Predictions of a model fitted to DFT for real and hypothetical materials (not first-principles results):

When fcc Th(111) deposited on cubic TiN(100) is calculated with ML-r2SCAN+rVV10 (remark: this method failed a lab check), the W_sep is 2.09 J/m².
When amorphous Ge0.21As0.04Sb0.04Se0.41S0.3 is calculated with ML-HSE06 (remark: a learned potential made the glass), the predicted bandgap without tail states is 2.58 eV.
We ran ML-r²SCAN on CeTm3Zn3Ga4Au in Pmmm and found that its plasma frequency is 3.16 eV.
When Na3U3Al3W2O21 in Pbcm, no. 57 is calculated with ML-r²SCAN, the optical dielectric constant is 3.96.
When Ga4Ge3Al2 in C2/m, no. 12 is calculated with ML-r2SCAN+rVV10, the plasma frequency is 6.09 eV.
When α-Ti2Se(010) deposited on cubic MgAu(111) is calculated with ML-r2SCAN+rVV10 (remark: this method failed a lab check), the W_sep is 2.25 J/m².
We ran ML-r2SCAN+rVV10 on K4Hg(O2)3 (10-11) in P-6c2, no. 188 and found that its ionization energy is 3.00 eV.
When In0.125Ga0.875As0.9375P0.0625/AlP on Al0.0625Ga0.9375P(001) is calculated with ML-HSE06+SOC (remark: this method failed a lab check), the band offset CBM(AlP) − CBM(In0.125Ga0.875As0.9375P0.0625) is -0.41 eV.